Surrogate-model predictions

Within surrogate r²SCAN+rVV10, the tetragonal Ti4O5(101)/orthorhombic YF3(101) interface (remark: this method failed a lab check: work of separation) is found to have a separation work of 1.43 J/m^2.